Predictions of a model fitted to DFT for real and hypothetical materials (not simulated directly).

Calculations on tetragonal CaLaOSb (No. 129) (at 300 K) with ML-r2SCAN yield a lattice thermal conductivity without isotope scattering of 4.4 W m⁻¹ K⁻¹.